Properties predicted by machine learning for known or invented materials:

Pb (111) contact to single-layer SnSe2 by ML-r2SCAN+rVV10 with HSE06 band edges (remark: this method failed a lab check) -> electron barrier 0.05 eV